Machine-learning estimates, not calculations

surrogate HSE06 run on zircon-type HfSiO4, arsenic on the hafnium site next to sulfur replacing an oxygen atom finished: pair binding energy (As_Hf(+1) + S_O(+4) → As_Hf–S_O(+5)) = -0.34 eV